Machine-learning estimates, not calculations

the GaS(0001)/Ag$_2$GeS$_3$(100) interface was studied in ML-estimated r2SCAN+rVV10, where its work per unit area to separate the interface into two free surfaces equals 0.25 J/m².